According to ML-r2SCAN+rVV10, AgMn2GaSe4 (space group #121) (at T = 300 K) has an upper cut-off frequency enclosing 90% of the integrated spectral thermal conductivity κ(ω) of 92 cm^-1. According to ML-r2SCAN, Ru2O(AsO4)2 (space group Cmce) (at 300 K) has an upper cut-off frequency enclosing 90% of the integrated spectral thermal conductivity κ(ω) of 180 cm^-1. According to ML-r2SCAN, NaGe2N3 (space group #36) (at T = 300 K) has an upper cut-off frequency enclosing 90% of the integrated spectral thermal conductivity κ(ω) of 190 cm^-1. According to ML-r2SCAN, Y2B4O9 (space group #2) (at T = 300 K) has an upper cut-off frequency enclosing 90% of the integrated spectral thermal conductivity κ(ω) of 233 cm^-1. According to ML-r2SCAN, TiMoWO8 (space group #146) (at T = 300 K) has an upper cut-off frequency enclosing 90% of the integrated spectral thermal conductivity κ(ω) of 305 cm^-1. At the ML-r2SCAN+rVV10 level, CsCeS2 (space group R-3m) (at 300 K) shows an upper cut-off frequency enclosing 90% of the integrated spectral thermal conductivity κ(ω) of 112 cm^-1. According to ML-r2SCAN, HfSn15S32 (space group #166) (at T = 300 K) has an upper cut-off frequency enclosing 90% of the integrated spectral thermal conductivity κ(ω) of 96 cm^-1. According to ML-r2SCAN, Al(SeO4)Br (space group C2/c) (at 300 K) has an upper cut-off frequency enclosing 90% of the integrated spectral thermal conductivity κ(ω) of 312 cm^-1. At the ML-r2SCAN+rVV10 level, Ca2MgSbN (space group #38) (at T = 300 K) shows an upper cut-off frequency enclosing 90% of the integrated spectral thermal conductivity κ(ω) of 233 cm^-1. At the ML-r2SCAN level, YbSc2Cr2Cu2O12 (space group #8) (at T = 300 K) shows an upper cut-off frequency enclosing 90% of the integrated spectral thermal conductivity κ(ω) of 201 cm^-1. According to ML-r2SCAN, RbAu(TeO4)2 (space group #7) (at T = 300 K) has an upper cut-off frequency enclosing 90% of the integrated spectral thermal conductivity κ(ω) of 257 cm^-1. According to ML-r2SCAN+rVV10, PtAs2O5 (space group C2/c) (at 300 K) has an upper cut-off frequency enclosing 90% of the integrated spectral thermal conductivity κ(ω) of 177 cm^-1.